Estimated by a model fitted to DFT

crystal & theory & remark & work of interfacial separation [J/m²] \\
\hline
ScAl$_3$(100) deposited on FeRh(110) & estimated r2SCAN+rVV10 & - & 3.6 \\
P-31c Ti6O(10-10) on P63/mmc Ta3AlC2(0001) & estimated r2SCAN+rVV10 & - & 4.4 \\
W$_2$B(211) deposited on CaS(100) & estimated r2SCAN+rVV10 & this method failed a lab check: work of separation & 1.4 \\
Li(110) deposited on Sr$_2$NI(0001) & estimated r2SCAN+rVV10 & this method failed a lab check: work of separation & 0.4 \\
Cu$_2$SnTe$_3$(121) deposited on ZnF$_2$(101) & estimated r2SCAN+rVV10 & this method failed a lab check: work of separation & 0.6 \\
ZrRh$_3$(100) deposited on Ba$_3$TiS$_5$(001) & estimated r2SCAN+rVV10 & this method failed a lab check: work of separation & 1.5 \\
TaC(100) deposited on tetragonal HfO$_2$(001) & estimated r2SCAN+rVV10 & this method failed a lab check: work of separation & 1.8 \\
W$_2$C(010) deposited on LaCuOSe(101) & estimated r2SCAN+rVV10 & this method failed a lab check: work of separation & 2.1 \\